## Nd₂ZnSi₃ (P6/mmm, #191), interstitial zinc (Znᵢ) diffusion, path: the easiest
ML-r2SCAN on a learned potential's paths results
migration energy: 0.55 eV

## Ca2MgS3 (Pnma), Mg migration by the interstitial mechanism, charge: 2, path: the easiest
ML-r2SCAN on a learned potential's paths results
migration energy: 0.64 eV

## SrWO4 (I41/a), Sr migration by the interstitial mechanism, charge: 2, path: the easiest
ML-HSE06 on a learned potential's paths results
migration energy: 0.37 eV

## LaMg₂ (P6₃/mmc, #194), interstitial magnesium (Mgᵢ) diffusion, path: the easiest
ML-r2SCAN on a learned potential's paths results
migration energy: 0.17 eV

## ScB (Cmcm, #63), boron vacancy diffusion, path: the easiest
ML-r2SCAN on a learned potential's paths results
migration energy: 1.35 eV

## Hf2GeSi3 (C2221), Si migration by the vacancy mechanism, path: the easiest
ML-r2SCAN on a learned potential's paths results
migration energy: 0.52 eV

## KZn13 (Fm-3c), K migration by the interstitial mechanism, path: the easiest
ML-r2SCAN on a learned potential's paths results
migration energy: 0.40 eV

## CuAlS2 (C2/c), Cu migration by the vacancy mechanism, charge: 1, path: the easiest
ML-r2SCAN on a learned potential's paths results
migration energy: 0.71 eV

## MgGeP2 (I-42d), Mg migration by the interstitial mechanism, charge: 2, path: the easiest
ML-HSE06 on a learned potential's paths results
migration energy: 0.45 eV

## HgBe₇Te₈ (F4̄3m, #216), interstitial beryllium (Beᵢ) diffusion, ion charge: 2, path: the easiest
ML-r2SCAN+rVV10 on a learned potential's paths results
migration energy: 0.52 eV

## K₈Rb₄U₃S₁₅ (I4/m, #87), sulfur vacancy diffusion, ion charge: -2, path: the easiest
ML-r2SCAN+rVV10 on a learned potential's paths results
migration energy: 0.91 eV

## Sr₂Ta₂O₇ (Cmc2₁, #36), strontium vacancy diffusion, ion charge: 2, path: the easiest
ML-HSE06 on a learned potential's paths results
migration energy: 2.50 eV

## BiYO₃ (Pnma, #62), bismuth vacancy diffusion, ion charge: 3, path: the easiest
ML-r2SCAN on a learned potential's paths results
migration energy: 2.73 eV

## MgMoN2 (P63mc), Mg migration by the interstitial mechanism, path: the easiest
ML-r2SCAN on a learned potential's paths results
migration energy: 0.70 eV

## MoB (I41/amd), B migration by the vacancy mechanism, path: the easiest
ML-r2SCAN on a learned potential's paths results
migration energy: 1.08 eV

## Mg₈In₃Ga₂ (Cmmm, #65), interstitial gallium (Gaᵢ) diffusion, path: the easiest
ML-r2SCAN on a learned potential's paths results
migration energy: 0.60 eV

## CuGe₂O₅ (P1̄, #2), copper vacancy diffusion, ion charge: 2, path: the easiest
ML-HSE06 on a learned potential's paths results
migration energy: 1.73 eV

## NaAlO2 (R-3m), Na migration by the vacancy mechanism, charge: 1, path: the easiest
ML-r2SCAN on a learned potential's paths results
migration energy: 0.62 eV

## AgSn (P6₃/mmc, #194), silver vacancy diffusion, path: the easiest
ML-r2SCAN on a learned potential's paths results
migration energy: 0.41 eV

## Ra₆Bi₃As₇O₂₈ (R3̄m, #166), interstitial oxygen (Oᵢ) diffusion, ion charge: 2, path: the easiest
ML-HSE06 on a learned potential's paths results
migration energy: 1.10 eV

## Zn₈Te₄SeS₃ (Pm, #6), interstitial zinc (Znᵢ) diffusion, ion charge: 2, path: the easiest
ML-HSE06 on a learned potential's paths results
migration energy: 0.43 eV

## Mn₃SnC (Pm3̄m, #221), carbon vacancy diffusion, path: the easiest
ML-r2SCAN on a learned potential's paths results
migration energy: 2.57 eV

## NaCaHgSb (F4̄3m, #216), interstitial mercury (Hgᵢ) diffusion, ion charge: 3, path: the easiest
ML-r2SCAN on a learned potential's paths results
migration energy: 0.17 eV

## Ba2YMoO6 (P-1), Y migration by the interstitial mechanism, charge: 2, path: the easiest
ML-r2SCAN on a learned potential's paths results
migration energy: 1.11 eV